Surrogate-model predictions

We ran surrogate r2SCAN+rVV10 on Zn(0001)/YMg(110) and found that its W_sep is 2 J/m². When R3m InSe(0001) on Pn-3m Cu2O(111) is calculated with surrogate r2SCAN+rVV10, the W_sep is 0.5 J/m². We ran surrogate r2SCAN+rVV10 on AlSb(110)/Rb2CaH4(001) and found that its W_sep is 0.3 J/m². We ran surrogate r2SCAN+rVV10 on Zn(0001) on GaPO4(01−12) (berlinite structure) (remark: this method failed a lab check: a work of adhesion's change between two substrates) and found that its W_sep is 0.5 J/m². When Pnnm RuP2(010) on Pmmm KAuO2(001) is calculated with surrogate r2SCAN+rVV10, the W_sep is 0.3 J/m². We ran surrogate r2SCAN+rVV10 on AlN(11-20)/RuAs2(010) and found that its W_sep is 1.6 J/m². When MoC(10-10)/RbLaO2(0001) is calculated with surrogate r2SCAN+rVV10 (remark: this method failed a lab check: work of separation), the W_sep is 0.6 J/m². When CoSn2(100)/Cr3C(001) is calculated with surrogate r2SCAN+rVV10, the W_sep is 3.6 J/m². When I41/amd Mo2N(001) on Pnnm RuAs2(101) is calculated with surrogate r2SCAN+rVV10 (remark: this method failed a lab check: work of separation), the W_sep is 3 J/m². We ran surrogate r2SCAN+rVV10 on Fm-3m ZrN(100) on P63/mmc Be(10-11) and found that its W_sep is 2.1 J/m². We ran surrogate r2SCAN+rVV10 on C2/m Ni3Sn4(001) on I4/mcm Ta2Si(101) and found that its W_sep is 2.8 J/m². We ran surrogate r2SCAN+rVV10 on AlAs(111)B/MgAl2Se4(0001) and found that its W_sep is 0.4 J/m². We ran surrogate r2SCAN+rVV10 on V3B4(110)/Ta2Se3(10-1) and found that its W_sep is 1.2 J/m². We ran surrogate r2SCAN+rVV10 on R-3m GaGeTe(0001) on Cmcm TlI(010) and found that its W_sep is 0.3 J/m². We ran surrogate r2SCAN+rVV10 on NbO(100)/Ti3AlC(110) and found that its W_sep is 4.6 J/m². When YCo5(10-10)/BaZnOS(011) is calculated with surrogate r2SCAN+rVV10 (remark: this method failed a lab check: work of separation), the W_sep is 1.6 J/m². We ran surrogate r2SCAN+rVV10 on P-62m Pd2Si(0001) on R-3m NaTmS2(0001) (remark: this method failed a lab check: work of separation) and found that its W_sep is 0.8 J/m². We ran surrogate r2SCAN+rVV10 on Zr3O(0001)/Mo5Si3(110) and found that its W_sep is 4.1 J/m². When Pb(001) on Nb2C(01−12) (anti-CdI2 structure) is calculated with surrogate r2SCAN+rVV10 (remark: this method has passed no lab check, and failed one on pairs that react), the W_sep is 2.2 J/m². We ran surrogate r2SCAN+rVV10 on Fm-3m Au(100) on Fm-3m VH2(110) and found that its W_sep is 2.4 J/m². When fcc Co(111)/BaMoO3(111) is calculated with surrogate r2SCAN+rVV10, the W_sep is 3.1 J/m². We ran surrogate r2SCAN+rVV10 on P-6m2 NbN(10-12) on Fm-3m GeTe(110) (remark: this method failed a lab check: work of separation) and found that its W_sep is 2.4 J/m². We ran surrogate r2SCAN+rVV10 on ThTe(110)/LiI(100) (remark: this method failed a lab check: work of separation) and found that its W_sep is 0.6 J/m². When V5Si3(101)/Ru(0001) is calculated with surrogate r2SCAN+rVV10, the W_sep is 5.4 J/m². When Ga3PO7(11-20)/Ca4Bi2O(001) is calculated with surrogate r2SCAN+rVV10, the W_sep is 2 J/m². When YSi(001)/WS2(0001) is calculated with surrogate r2SCAN+rVV10 (remark: this method failed a lab check: work of separation), the W_sep is 0.8 J/m². We ran surrogate r2SCAN+rVV10 on P-3m1 CaMg2Bi2(10-11) on P42/mnm TiO2(100) and found that its W_sep is 0.8 J/m². When LaRu2(100)/Zr5Te4(110) is calculated with surrogate r2SCAN+rVV10, the W_sep is 1.9 J/m². We ran surrogate r2SCAN+rVV10 on Fm-3m TaC(100) on Pm-3n V3Sb(100) and found that its W_sep is 2.9 J/m². We ran surrogate r2SCAN+rVV10 on Cu2S(101)/Sb2Se3(100) and found that its W_sep is 0.5 J/m². We ran surrogate r2SCAN+rVV10 on SrHg(111)/rhombohedral MoS2(0001) (remark: this method failed a lab check: work of separation) and found that its W_sep is 1.1 J/m². When Fm-3m Co(100) on Cmc21 Si2N2O(010) is calculated with surrogate r2SCAN+rVV10 (remark: this method failed a lab check: work of separation), the W_sep is 2.3 J/m².